Estimated by a model fitted to DFT

Calculations on B at the Y position complexed with F at the O position in bixbyite yttrium oxide with ML-estimated DFT-HSE06 (remark: shallow levels aren't counted) yield a (-1/-2) defect level below the bottom of the conduction band of 0.21 eV.
Calculations on Re on Hf's site next to interstitial vanadium (V, which isn't a vacancy) in monoclinic HfO2 (P21/c) with ML-DFT-HSE06 (remark: shallow levels aren't counted) yield a (+3/+2) defect level below the bottom of the conduction band of 2.94 eV.